Compound & Space group & Method & Bulk modulus [GPa] \\
\hline
Cr₇FeK₂Np₃O₂₄Ti & P2₁/c & ML-r²SCAN+U & 172 \\
AuMg₄Pt₂Rh & R3̄m & ML-GGA-PBEsol & 127 \\
Rb8Hg8Mg7NiO16 & Cm & ML-r2SCAN meta-GGA & 38 \\
AlFe₂Te₆V & Pna2₁ & ML-r²SCAN+U & 32 \\
Ba₂O₇P₂ & Cc & ML-r²SCAN+U & 56 \\
MnAlB4 & Pbam & ML-DFT-LDA & 243 \\
GeLi₂SSe₂Te₃Zn₃ & Cm & ML-r²SCAN+rVV10 & 41 \\
Se₈Ti₅ & F4̄3m & ML-r2SCAN meta-GGA & 59 \\